This document contains no calculations or measurements, only machine-learned estimates of what each named method would give. Some random noise has been added.

With the ML-estimated r2SCAN functional, the best-site segregation energy for WNi4 on Si(001) with interstitial Sc at the interface (remark: an idealized interface) works out to about -2.9 eV.
Note on the Sc/SiGe(001) interface with one B atom in an interstitial position (remark: an idealized interface): dopant segregation energy (best interface site relative to the semiconductor interior, negative if the interface is preferred) with ML-estimated r2SCAN is about -3.4 eV.
Evaluating the segregation energy (minimum dopant energy over interface sites minus its energy within the semiconductor) for an extra Ti atom between lattice sites at an interface site in the amorphous Dy2O3/SiGe(001) stack (remark: an idealized interface; a learned potential made the glass) with ML-estimated r2SCAN gives -5.5 eV.
If you need the interface segregation energy (lowest-energy interface site minus semiconductor bulk site) for NbGe2 (CrSi2 type) on Si(111) with Be on the Si sublattice at the interface (remark: an idealized interface), ML-estimated r2SCAN gives -1.8 eV.
For the minimum segregation energy (interface minus semiconductor interior, at the most favourable site) of an interstitial Ni atom at the interface of Si(111) with an overlayer of V3Ge (relaxed from COD 1538974) (remark: an idealized interface), ML-estimated r2SCAN yields -2.19 eV.
The value we adopt for the ML-estimated r2SCAN dopant segregation energy (positive if the dopant prefers the semiconductor interior to every interface site) of a single Al atom replacing Si at the interface of Si(001) with an overlayer of Rh (remark: an idealized interface) is -1.0 eV.
Density functional theory with ML-estimated r2SCAN puts the dopant segregation energy (best interface site relative to the semiconductor interior, negative if the interface is preferred) for Rh2Si on Si(111) with an extra Mo atom between lattice sites at the interface (remark: an idealized interface) at -2.1 eV.
If you need the segregation energy (minimum dopant energy over interface sites minus its energy within the semiconductor) for one Ti atom in an interstitial position at the boundary between Ge(110) and a film of ZrZn (remark: an idealized interface), ML-estimated r2SCAN gives about -2.98 eV.
Entry for Al on a host lattice site at the boundary between SiGe(001) and a film of LaPd3 (remark: an idealized interface): ML-estimated r2SCAN dopant segregation energy (positive if the dopant prefers the semiconductor interior to every interface site) = -1.20 eV.
